Estimated by a model fitted to DFT

Q: What does surrogate HSE06 give for the Mn_{i}–Na_{Hf} complex in baddeleyite-type HfO2?
A: The binding energy of the complex (neutral defects, positive if bound) is 7.29 eV.

Q: What does ML-HSE06 give for the O_{i}–Na_{Si} complex in diamond cubic Si (space group Fd-3m)?
A: The binding energy of the complex (Fermi energy at the valence band edge, positive if bound) is 1.24 eV.

Q: What does surrogate HSE06 give for the Sn_{Al}–P_{O} complex in theta-Al2O3?
A: The binding energy of the complex (Fermi energy at the valence band edge, positive if bound) is -1.57 eV.

Q: What does surrogate HSE06 give for the Te_{O}–Hf_{Y} complex in cubic Y2O3?
A: The binding energy of the complex (Hf_{Y} (q = +1) + Te_{O} (q = 0) → (Hf_{Y}-Te_{O}) (q = +1), positive if bound) is 0.52 eV.

Task: estimate the estimated HSE06 result for the Sb_{Ge}–Cl_{Ge} complex in diamond-cubic Ge (space group Fd-3m).
Answer: binding energy of the complex (Fermi energy at mid-gap, positive if bound) 0.7 eV

Q: What does ML-predicted HSE06 give for the Si_{N}–N_{B} complex in h-BN (space group P6_3/mmc)?
A: The binding energy of the complex (Fermi energy at the conduction band edge, positive if bound) is 2.93 eV.

Q: What does surrogate HSE06 give for the Cl_{C}–Cl_{C} complex in 4H-SiC (space group P6_3mc)?
A: The binding energy of the complex (Cl_{C} (q = +2) + Cl_{C} (q = +2) → (Cl_{C}-Cl_{C}) (q = +4), positive if bound) is -0.75 eV.

Q: What does ML-predicted HSE06 give for the Ga_{W}–C_{S} complex in 2H-WS2?
A: The binding energy of the complex (C_{S} (q = -1) + Ga_{W} (q = -2) → (C_{S}-Ga_{W}) (q = -3), positive if bound) is -0.5 eV.